# Neural-network predictions for real and hypothetical materials

Calculations on La6SeI6N2 (space group P3m1) with ML-r2SCAN+rVV10 yield a magnetization M of 0.000 μB/atom.
Calculations on Sc4CoRhCu2 (space group R-3m, rhombohedral) with ML-r2SCAN yield a magnetization M of 0.001 μB/atom.
Calculations on Na12Co4O(NO3)8Cl3 (space group P-1) with ML-r2SCAN+U yield a magnetization M of 0.092 μB/atom.
Calculations on Pd6Ni2O (space group P-3m1, trigonal) with ML-r2SCAN yield a magnetization M of 0.291 μB/atom.
Calculations on Sc2FeO5 (space group Pnma) with ML-r2SCAN+U yield a magnetization M of 0.001 μB/atom.
Calculations on AgTe2O5 (space group Pbcn, orthorhombic) with ML-r2SCAN yield a magnetization M of 0.000 μB/atom.
With ML-r2SCAN, we obtain for BaRhGeH (space group P4/nmm, tetragonal) a magnetization M of 0.000 μB/atom.
With ML-r2SCAN, we obtain for KNa2POS3 (space group Cm) a magnetization M of 0.000 μB/atom.
With ML-r2SCAN, we obtain for Cr3GeC2 (space group P63/mmc) a magnetization M of 0.019 μB/atom.
With ML-r2SCAN+rVV10, we obtain for Cs2Pb2S3 (space group C2/m) a magnetization M of 0.000 μB/atom.
Calculations on V3B2Si4 (space group C222, orthorhombic) with ML-r2SCAN yield a magnetization M of 0.000 μB/atom.
With ML-r2SCAN, we obtain for NaAl3Fe7GeO (space group R-3m, rhombohedral) a magnetization M of 0.659 μB/atom.
Calculations on SrMnAl4 (space group Pmma, orthorhombic) with ML-r2SCAN yield a magnetization M of 0.145 μB/atom.
Calculations on Ta4Ga2N (space group Pbam, orthorhombic) with ML-r2SCAN yield a magnetization M of 0.000 μB/atom.
Calculations on K3La2SiTeAuS4 (space group P-1) with ML-r2SCANh yield a magnetization M of 0.000 μB/atom.
With ML-r2SCAN+rVV10, we obtain for BaSrGa (space group F-43m, cubic) a magnetization M of 0.010 μB/atom.